Predictions of a model fitted to DFT for possibly hypothetical materials (not calculations):

Formula & Space group & Method & Predicted band gap [eV] \\
\hline
AgGeO(AsO4) & Fd-3m & ML-HSE06 & 2.38 \\
AgMn2GaSe4 & I-42m & an ML model of an optimally tuned hybrid with spin-orbit coupling & 2.64 \\
strontium metaniobate & Fd-3m & ML-HSE06 & 3.78 \\
TlCd2SbO6 & Cm & ML-HSE06 & 1.60 \\
Hf2PTe & P63/mmc & ML-HSE06 & 0.00 \\
K2Sr2Te3 & R-3m & ML-HSE06 & 2.77 \\
NaCu2AcF8 & C2221 & ML-HSE06 & 5.12 \\
Mo8Se11Te14 & P-3 & ML-HSE06 & 1.26 \\